Estimated by a model fitted to DFT

[estimated r2SCAN] monoclinic ZrO2, W_int(+4): kinetic barrier to long-range diffusion = 2.47 eV
[ML-estimated HSE06] HfO2, N on O moving with a neighbouring V_O in the +1 charge state, polar orthorhombic: migration enthalpy = 1.3 eV
[surrogate HSE06] In0.5Ga0.5As, with In and Ga in alternate (001) planes (the real alloy is mostly random), Co_i with charge +2: migration barrier = 0.49 eV
[ML-r2SCAN] zinc-blende CdTe, In_i carrying total charge +3: activation energy for migration = 1.05 eV